(100) monoclinic BiAuBa surface in C2/m, #12; ML-r2SCAN; meta-GGA (r2SCAN) adsorption energy for *O: -0.29 eV